A fitted model's guesses:

PtTa (101) (P4/mmm)
functional: ML-r²SCAN
work function Φ: 4.81 eV

P213 CoSi(100) on Pm-3m LuPd(111), fit 3
functional: ML-r2SCAN+rVV10
remark: this method failed a lab check
interfacial work of separation: 3.06 J/m2

I4/mcm Ta2Si(101) on Fm-3m PbSe(111)
functional: ML-r2SCAN+rVV10
remark: this method failed a lab check
interfacial work of separation: 1.90 J/m2

TbZn$_2$Ge$_2$ (P-3m1)
functional: ML-r²SCAN
plasma energy: 4.81 eV